RbAuF4 in Cmce was studied in ML-r2SCAN, where its birefringence equals 0.112.

Within ML-r2SCAN and r2SCAN+rVV10, C₁₅H₂₁BrO₂ in P2₁ is found to have a birefringence of 0.129.

AgGa₅S₈ in F4̄3m was studied in ML-HSE06, where its birefringence equals 0.000.

Within ML-HSE06, BaSn(NbO4)2 in C2/m is found to have a birefringence of 0.064.

GeHNaO₄Zn in P2₁2₁2₁ was studied in ML-r2SCAN, where its birefringence equals 0.028.

GaGe₂S₂Se₃ in P4̄ was studied in ML-r2SCAN and r2SCAN+rVV10, where its birefringence equals 0.109.

Mo₂O₂₁PTe₆ in P1̄ was studied in ML-r2SCAN, of the electrons alone, at long wavelengths, where its birefringence equals 0.216.

Ba₂O₆SbTb in Fm3̄m was studied in ML-HSE06, where its birefringence equals 0.001.

Within ML-r2SCANh, of the electrons alone, at long wavelengths, TlBaTiTaS6 in R3m is found to have a birefringence of 0.544.

O₃₇Po₇PtRb₆Ti₉ in P3m1 was studied in ML-r2SCANh, of the electrons alone, at long wavelengths, where its birefringence equals 0.210.

indium oxide chloride in Pmmn was studied in ML-HSE06, where its birefringence equals 0.142.

Mn₃O₁₇PbVY₇ in I4̄ was studied in ML-r2SCAN+U and HSE06, where its birefringence equals 0.039.

Within ML-HSE06, cadmium orthogermanate in R3̄ is found to have a birefringence of 0.029.

FeMo₂Se₄ in P1̄ was studied in ML-HSE06, where its birefringence equals 0.880.

Within ML-r2SCAN and HSE06, barium nickel niobate in P6₃/mmc is found to have a birefringence of 0.049.

Ba₃Lu₂MoO₉ in P3̄m1 was studied in ML-HSE06, where its birefringence equals 0.008.

Within ML-HSE06, Ac₂BaO₄ in Cmcm is found to have a birefringence of 0.056.

Ge₉O₂₀Sb₆ in P2₁ was studied in ML-HSE06, where its birefringence equals 0.085.

Cl₁₇KMn₂Re₃ in P3̄1m was studied in ML-r2SCAN+U and PBEsol+U, where its birefringence equals 0.086.

As₂O₉V₃ in P2/m was studied in ML-r2SCAN, of the electrons alone, at long wavelengths, where its birefringence equals 0.184.

BiIn₂LaSe₄ in P2/m was studied in ML-r2SCAN and r2SCAN+rVV10, where its birefringence equals 0.400.

Lu₂O₇Pd₂ in Fd3̄m was studied in ML-HSE06, where its birefringence equals 0.001.

CdN₃VZn in C2/c was studied in ML-HSE06, where its birefringence equals 0.265.

Within ML-HSE06, RaCaZnN2 in Imm2 is found to have a birefringence of 0.293.